Machine-learning estimates, not calculations

With ML-predicted HSE06, we obtain for a pair made of Zn on the Y site and an O vacancy in C-type Y₂O₃ a complex binding energy for (Zn(Y)–V(O))¹⁻ from Zn(Y)¹⁻ + V(O)⁰ (positive if bound) of 0.88 eV.
Calculations on a pair made of Lu on the Hf site and an O vacancy in ferroelectric orthorhombic HfO₂ with estimated HSE06 yield a complex binding energy for (Lu(Hf)–V(O))²⁺ from Lu(Hf)⁰ + V(O)²⁺ (positive if bound) of 0.5 eV.
Calculations on Al on Sc's site next to interstitial Li in cubic Sc2O3 [Ia-3] with estimated HSE06 yield a complex binding energy for Fermi level in the middle of the gap (positive if bound) of 0.44 eV.
Calculations on a pair made of Sn on the C site and Li at an interstitial site in β-SiC with ML-estimated HSE06 yield a complex binding energy for (Sn(C)–Liᵢ)¹⁺ from Sn(C)⁰ + Liᵢ¹⁺ (positive if bound) of 0.45 eV.
Calculations on a pair made of Mg on the Hf site and Sn on the Hf site in tetragonal HfSiO₄ [I4₁/amd, tetragonal] with surrogate HSE06 yield a complex binding energy for (Mg(Hf)–Sn(Hf))¹⁺ from Mg(Hf)¹⁺ + Sn(Hf)⁰ (positive if bound) of 0.14 eV.
With surrogate HSE06, we obtain for K on Ge's site next to interstitial H in diamond-cubic Ge [Fd-3m] a complex binding energy for (K(Ge)–Hᵢ)²⁻ from K(Ge)¹⁻ + Hᵢ¹⁻ (positive if bound) of 1.23 eV.
With estimated HSE06, we obtain for a pair made of Y on the Ga site and K at an interstitial site in wurtzite GaN a complex binding energy for Fermi level at the conduction band minimum (positive if bound) of 0.11 eV.
With ML-predicted HSE06, we obtain for a pair made of Mg on the B site and Fe at an interstitial site in h-BN [P6₃/mmc, hexagonal] a complex binding energy for (Mg(B)–Feᵢ)⁰ from Mg(B)¹⁻ + Feᵢ¹⁺ (positive if bound) of 2.22 eV.
Calculations on a pair made of C on the Te site and La on the Zn site in cubic ZnTe [F-43m, cubic] with ML-predicted HSE06 yield a complex binding energy for neutral pair from neutral constituents (positive if bound) of 2.72 eV.
With ML-HSE06, we obtain for a pair made of Ge on the Zr site and In on the Zr site in monoclinic ordered Hf₀.₅Zr₀.₅O₂ [Pc, monoclinic] (ordered alloy) a complex binding energy for neutral pair from neutral constituents (positive if bound) of 0.39 eV.
With ML-estimated HSE06, we obtain for a pair made of Nb on the Ge site and a Ge vacancy in rutile GeO₂ [P4₂/mnm, tetragonal] a complex binding energy for (Nb(Ge)–V(Ge))⁰ from Nb(Ge)¹⁺ + V(Ge)¹⁻ (positive if bound) of 1.58 eV.
Calculations on Al on La's site next to W on La's site in rhombohedral LaAlO3 [R-3c] with ML-predicted HSE06 yield a complex binding energy for (Al(La)–W(La))²⁻ from Al(La)¹⁻ + W(La)¹⁻ (positive if bound) of 0.76 eV.